Formula, Theory, Valence offset (film less substrate) [eV]
P4/nmm Bi2OS2(001) on F-43m GaAs(110), ML-r²SCAN+rVV10 with HSE06 band edges, -0.81
SnO₂(110)/rhombohedral BaTiO₃(112̄0) heterostructure, ML-r²SCAN+rVV10 with HSE06 band edges, -0.36
Ba₂ZrS₄(110)/CaZn₂P₂(0001) heterostructure, ML-r²SCAN+rVV10 with HSE06 band edges, -1.44
SnS(100)/KN₃(100) heterostructure, ML-r²SCAN+rVV10 with HSE06 band edges, 1.77
Ca₃V₂O₈(112̄)/Zn₂SnO₄(100) [spinel (110)] heterostructure, ML-r²SCAN+rVV10 with HSE06 band edges, -0.88
MnF₂(100)/BaSe(100) heterostructure, ML-r²SCAN+rVV10 with HSE06 band edges, -1.37
TlInSe₂(100)/NaCl(100) heterostructure, ML-r²SCAN+rVV10 with HSE06 band edges, 2.13
ZnGeN₂(010)/Cu₂O(111) heterostructure, ML-r²SCAN+rVV10 with HSE06 band edges, -0.92
Immm CsS(010) on P41212 TeO2(110), ML-r²SCAN+rVV10 with HSE06 band edges, 1.73
"LiI(100)/Ge(100) heterostructure, coincidence cell 4", ML-r²SCAN+rVV10 with HSE06 band edges, -2.34
I4/mmm SrO2(001) on P-4m2 Si3Ge(110) [diamond structure (100)], ML-r²SCAN+rVV10 with HSE06 band edges, -1.23
CdCl₂(0001)/Mg₂Ge(111) heterostructure, ML-r²SCAN+rVV10 with HSE06 band edges, -4.86
ZnSe(110)/GaSb(110) heterostructure, ML-r²SCAN+rVV10 with HSE06 band edges, -1.46
CaSc₂O₄(100)/GaAs(110) heterostructure, ML-r²SCAN+rVV10 with HSE06 band edges, -2.04
"YNbO₄(221̄)/Bi₂Te₃(0001) heterostructure, coincidence cell 2", ML-r²SCAN+rVV10 with HSE06 band edges, -2.72
"F-43m SiC(110) on I-4 Cu2ZnSnS4(100), fit 2", ML-r²SCAN+rVV10 with HSE06 band edges, -0.97